# Approximate values from a learned model for real and hypothetical materials

an ML model of a dielectric-dependent hybrid with spin–orbit coupling predicts that a β-Al0.5In0.5GaO3/β-Al0.25In0.25Ga1.5O3 heterostructure, strained to β-Ga2O3 (−201) (remark: this method failed a lab check) has a ΔEv (β-Al0.5In0.5GaO3 relative to β-Al0.25In0.25Ga1.5O3) of 0.28 eV.
an ML model of a dielectric-dependent hybrid with spin–orbit coupling predicts that a β-Ga2O3/β-(Al0.75Ga0.25)2O3 heterostructure, strained to β-Al1.5Ga0.5O3 (−201) (remark: this method failed a lab check) has a ΔEc (β-Al1.5Ga0.5O3 relative to β-Ga2O3) of 1.34 eV.
ML-r²SCAN+U predicts that monoclinic Na2ZrI4 in P21 (calculated at 300 K) has a monoisotopic lattice thermal conductivity of 0.51 W/m·K.
ML-HSE06 predicts that hexagonal Sr3Nb6Si4O26 in P-62m has an ion-clamped dielectric constant of 3.92.
ML-r²SCAN, from the Fermi surface gives orthorhombic Y2MgCo2 in Immm a ⟨ωp⟩ of 2.21 eV.
ML-r2SCAN gives a film of AgLu on a-Al2O3 (remark: a learned potential made the glass) an unrelaxed work of adhesion of 2.96 J m-2.
ML-r2SCAN gives orthorhombic ordered Sr1.5Ca1.5AlIn in Pca21 a bulk modulus B of 28.3 GPa.
ML-r²SCAN with HSE06 band edges gives the As_{O} defect in hexagonal Ba3(BO3)As in P63/mmc (in the growth limit that most favours this defect) (remark: further charges may be stable) a formation energy ΔEf with the Fermi level at the center of the bandgap of 2.12 eV.
ML-r2SCAN gives a (111)-oriented surface of cubic tin in Pm-3n an ionization potential (IP) of 4.70 eV.
ML-r²SCAN, from the Fermi surface gives Ti8CPt7 in Fm-3m a ⟨ωp⟩ of 2.62 eV.
ML-r²SCAN+rVV10 with HSE06 band edges gives a D03 Fe3Si (111) contact on hexagonal CdS (0001)A (remark: this method failed a lab check) an Ec − EF at the interface of 0.22 eV.
ML-r2SCAN predicts that the neutral V_{Se} defect in tetragonal CuLa5Se4 in I4/m (Se-rich chemical potentials) has a defect formation energy of 5.01 eV.
ML-r2SCAN predicts that a (001)-oriented surface of tetragonal Sc4MgN4 in I4/m has a workfunction of 2.67 eV.
ML-HSE06 predicts that a (11-3)-oriented surface of monoclinic SrBiTaO4F2 in Pc (from the bulk band edges) has an ionization potential (IP) of 7.52 eV.
an ML model of a dielectric-dependent hybrid with spin–orbit coupling predicts that a PbZr0.25Ti0.75O3/Ba0.5Pb0.5TiO3 heterostructure, strained to KNbO3 (001) (remark: this method failed a lab check) has a ΔEv (PbZr0.25Ti0.75O3 relative to Ba0.5Pb0.5TiO3) of 0.11 eV.
ML-HSE06 predicts that Mg on In's site in In4As3P in P-43m (remark: further charges may be stable) has a (0/-) CTL above the VBM of 0.03 eV.
ML-HSE06 on a learned potential's paths gives sodium vacancy diffusion in rhombohedral ordered NaTa0.25Nb0.75O3 in R3 (ion charge: 1, path: the easiest) a migration energy barrier of 1.04 eV.
ML-r²SCAN+rVV10 with HSE06 band edges predicts that the cubic CuI (110)/cubic CaS (100) heterointerface has a ΔEv (CuI relative to CaS) of 1.06 eV.
ML-r²SCAN+U gives rhombohedral BaMo4O8 in R-3m (remark: without LO-TO splitting) a highest Γ-point phonon frequency of 646 cm^-1.
ML-r²SCAN+rVV10 gives monoclinic TbTe6AsP2 in P21/m an effective mass of electrons of 0.35 m_e.
ML-r2SCAN gives thallium in ruthenium at 650 K a free energy of solute segregation to grain boundaries of -0.96 eV.
ML-r2SCAN gives orthorhombic Gd2Al3Sn4 in Cmce a plasma frequency of 3.37 eV.
an ML model of a dielectric-dependent hybrid with spin–orbit coupling predicts that a SrHf0.75Sn0.25O3/PbZr0.25Sn0.75O3 heterostructure, strained to SrHfO3 (001) (remark: this method failed a lab check) has a ΔEc (PbZr0.25Sn0.75O3 relative to SrHf0.75Sn0.25O3) of -2.03 eV.
ML-r²SCAN+rVV10 with HSE06 band edges predicts that P6/mmm VB2(10-11) on P63/mmc BaAgP(11-20) (remark: this method failed a lab check) has an Ec − EF at the interface of 0.20 eV.
ML-r²SCAN+rVV10 with HSE06 band edges gives Pd(111) on Ta3N5(011) (pseudobrookite structure) an Ec − EF at the interface of 0.52 eV.
ML-r²SCAN+rVV10 predicts that a (210)-oriented surface of orthorhombic Li2ZnSnS4 in Pmn21 has a surface energy γ of 0.53 J m-2.
ML-r²SCAN with HSE06's shift predicts that glassy (Ta2O5)0.389(SiO2)0.473(Nb2O5)0.137 (remark: a learned potential made the glass; this method failed a lab check) has an estimated Tauc gap of 4.61 eV.
ML-r²SCAN+U predicts that orthorhombic Sr2Cu2CoGaO7 in Ima2 has an estimated band-gap energy of 1.09 eV.
ML-r²SCAN+rVV10 gives amorphous Si47Al31Y22 oxide (remark: a learned potential made the glass) a density (d) of 3.22 g/cm³.
ML-r²SCAN+rVV10 with HSE06 band edges predicts that the cubic SiC2N4 (100)/monoclinic Li3TaO4 (001) heterointerface has a ΔEv (SiC2N4 relative to Li3TaO4) of 0.79 eV.
ML-r2SCAN predicts that tetragonal BaHfMg6N6 in P42/mnm (calculated at 300 K) has a monoisotopic lattice thermal conductivity of 5.9 W/m·K.
ML-r2SCAN gives a (201)-oriented surface of tetragonal Y2BaSc2O7 in P-421m an ionization potential (IP) of 5.20 eV.